Neural-network predictions for known or invented materials (not first-principles results):

We ran ML-r2SCAN meta-GGA on Bi2TiO5 (Pnma, no. 62) and found that its high-frequency dielectric constant is 5.42.
We ran ML-HSE06 hybrid DFT on the point defect Mg_La in La2ScAlO6 (P2_1/c, no. 14) (remark: further charges may be stable) and found that its (-/0) defect level above the top of the valence band is 0.55 eV.
We ran ML-r2SCAN+D4 on a (0001)-oriented Mg4SnB2 surface (P-3m1, no. 164) and found that its work function φ is 4.24 eV.
When a (010)-oriented (H3O)K(HSO4)2 surface (P1, no. 1) is calculated with ML-r2SCAN+U, the surface energy per unit area is 0.19 J m⁻².
When a (10-10)-oriented Ga5Ge4 surface (P6_3/mcm, no. 193) is calculated with an ML model of the study of adsorption in HSE06 (starting from r2SCAN's structures), the E_ads(O) from HSE06 is 0.13 eV.
We ran ML-r2SCAN with hybrid band edges on a film of a-Si0.8Y0.2O1.9 on 4H-SiC (remark: a learned potential made the glass; this method failed a lab check) and found that its CBM of the insulator relative to the semiconductor is 2.42 eV.
When an isolated Zn solute atom in bcc chromium is calculated with ML-r2SCAN meta-GGA, the solution energy relative to the elemental solute is 0.48 eV.
When amorphous Si0.57La0.39Sr0.04O0.996N0.513 is calculated with ML-r2SCAN meta-GGA (remark: a learned potential made the glass), the predicted Eg (with band tails) is 3.22 eV.
When La2Rh6BAs (P63/mmc) is calculated with ML-r2SCAN meta-GGA, the bulk modulus B0 is 167 GPa.
When the (010) surface of CdTaNbO6 (Cm) is calculated with an ML model of the study of adsorption in HSE06 (starting from r2SCAN's structures), the E_ads of NH3 (HSE06) is -1.45 eV.
When Al0.125Ga0.875As0.5625Sb0.4375/InAlAs (In fraction 0.5) grown on Al0.75Ga0.25As(001) is calculated with ML-HSE06+SOC (remark: this method failed a lab check), the CBM of the second layer relative to the first layer is -0.14 eV.
When a (010)-oriented LiScAu surface (Cmcm, no. 63) is calculated with ML-r2SCAN meta-GGA, the surface energy per unit area is 0.87 J m⁻².
We ran ML-r2SCAN meta-GGA on V6Au3C4 (P-31m, no. 162) and found that its room-temperature resistivity is 33.9 micro-ohm cm.
We ran ML-HSE06 hybrid DFT on Al3VO6 (P312, no. 149) and found that its predicted band-gap energy is 3.09 eV.
We ran ML-r2SCAN+rVV10 on BaMoO3(100)/InGaP2(001) [zincblende (100)] (remark: this method failed a lab check) and found that its interface separation energy is 1.48 J m⁻².
We ran ML-HSE06 on a learned potential's paths on Bi migration by the interstitial mechanism in Bi2Se2S (R-3m) (charge: 3, path: the easiest) and found that its activation barrier for hopping is 1.15 eV.